According to ML-r²SCAN with hybrid band edges, Hf0.7Ga0.3O1.59N0.18 on top of 4H-SiC (remark: a learned potential made the glass; this method failed a lab check) has a CBO (barrier for electrons) of 0.51 eV.
At the ML-r²SCAN+U level, CaMnPt2O6 (C2/c) shows an electron effective mass m* of 2.70 m₀.
At the ML-r²SCAN+rVV10 level, P-3m1 Sb2Te(0001) on I4_1/amd BaCu2O2(112) (remark: this method failed a lab check) shows a W_sep of 0.66 J m-2.
At the ML-r²SCAN+rVV10 level, the (01-11) surface of HgPtTe2Cl2 (P3121) shows a valence band maximum below the vacuum level of 6.14 eV.